ML-DFT-r2SCAN gives Rb₂SrSnO₄ [I-4, No. 82] a G-modulus of 12.0 GPa.
ML-DFT-r2SCAN predicts that the (110) face of barium tellurate (BaTeO₄) [I4₁/a, No. 88] (from the bulk band edges) has an ionization potential (IP) of 7.29 eV.
ML-DFT-r2SCAN predicts that the (101) surface of Sr3GeO5 [I4/mcm] (from the bulk band edges) has an ionization potential (IP) of 4.94 eV.
ML-DFT-r2SCAN gives Li₃Zr₃Se₄S₂ [Amm2, No. 38] a bulk elastic modulus of 64 GPa.
ML-DFT-r2SCAN gives the (10-10) surface of MgHf2Ta2C2 [P63/mmc] an E_vac − E_F of 3.82 eV.
ML-DFT-r2SCAN gives Hf3Tl on amorphous HfO2 with 7 O/nm² between them (remark: a learned potential made the glass; this method failed a lab check) an effective work function of 3.56 eV.
ML-r2SCAN, quasi-harmonic to first order predicts that Pb7C2 [P21/m] has a r²SCAN orientation-averaged coefficient of linear thermal expansion at 300 K of 17.7 10⁻⁶/K.
ML-DFT-r2SCAN gives Y2Cu2In [P4/mbm] a bulk elastic modulus of 78 GPa.